Compound, Symmetry, System, Functional, Remark, Result
a-Zr₀.₄₄Al₀.₃₇La₀.₁₉O₁.₇₂, -, -, ML-r2SCAN+rVV10, a learned potential made the glass, dens. 4.96 g/cm³
zirconium, "P6₃/mmc, #194", dilute Ni solute, ML-r²SCAN, -, ΔH_sol (elemental solute reference) 0.60 eV